Machine-learning estimates, not calculations

Compound & Theory & Remark & Ideal work of separation [J/m²] \\
\hline
iron platinum (100) (P4/mmm) deposited on silver sulfate (111) (Fddd) & estimated r²SCAN+rVV10 & this method failed a lab check: work of separation & 1.43 \\
palladium(111)/Ta-terminated aluminium diboride-type tantalum diboride (0001) interface & estimated r²SCAN+rVV10 & this method has passed no lab check, and failed one on pairs that react & 5.53 \\
dihafnium sulfide (10$\bar{1}$0) (P6$_3$/mmc) deposited on silicon(111) (Fd$\bar{3}$m) & estimated r²SCAN+rVV10 & this method failed a lab check: work of separation & 2.32 \\
MgPd(111) (Pm$\bar{3}$m) deposited on carbon(0001) (P6$_3$/mmc) & estimated r²SCAN+rVV10 & - & 0.68 \\
P4/mmm FeNi(101) on R-3 MgTiO3(0001) & estimated r²SCAN+rVV10 & this method failed a lab check: work of separation & 1.32 \\
ruthenium aluminide (110)/Sn-terminated orthorhombic perovskite-type calcium stannate (010) interface & estimated r²SCAN+rVV10 & this method failed a lab check: a work of adhesion's change between two substrates & 2.4 \\
cobalt(110) (Fm$\bar{3}$m) deposited on tin monoxide (001) (P4/nmm) & estimated r²SCAN+rVV10 & this method failed a lab check: work of separation & 1.47 \\
Pd$_3$Sn(100) (Pm$\bar{3}$m) deposited on NbRh$_3$(100) (Pm$\bar{3}$m) & estimated r²SCAN+rVV10 & - & 5.54 \\
Pm-3m ThTe(100) on Fm-3m ScSe(100) & estimated r²SCAN+rVV10 & - & 1.9 \\
sodium(110) (Im$\bar{3}$m) deposited on barium sulfide (100) (Fm$\bar{3}$m) & estimated r²SCAN+rVV10 & this method failed a lab check: work of separation & 0.27 \\
vanadium(110) (Im$\bar{3}$m) deposited on thorium disulfide (100) (Pnma) & estimated r²SCAN+rVV10 & this method failed a lab check: work of separation & 2.43 \\
MnIr(110) (P4/mmm) deposited on beryllium(10$\bar{1}$0) (P6$_3$/mmc) & estimated r²SCAN+rVV10 & - & 4.37 \\
titanium diantimonide (101) (I4/mcm) deposited on YbIn(111) (Pm$\bar{3}$m) & estimated r²SCAN+rVV10 & - & 1.72 \\
NbRh$_3$(100) (Pm$\bar{3}$m) deposited on tungsten disulfide (0001) (P6$_3$/mmc) & estimated r²SCAN+rVV10 & this method failed a lab check: work of separation & 1.67 \\
barium bismuthate (010) (C2/m) deposited on platinum diarsenide (110) (Pa$\bar{3}$) & estimated r²SCAN+rVV10 & - & 1.54 \\
P63/mmc Be(0001) on Fm-3m SrTe(100) & estimated r²SCAN+rVV10 & this method failed a lab check: work of separation & 0.66 \\